Machine-learning estimates, not calculations

Formula, Functional, Remark, Work of interfacial separation [J/m2]
WC(11-20)/AlAsO4(01-12) interface, ML-r2SCAN+rVV10, this method failed a lab check: work of separation, 2.3
Ti3InN(111)/K3Bi(0001) interface, ML-r2SCAN+rVV10, this method failed a lab check: work of separation, 0.9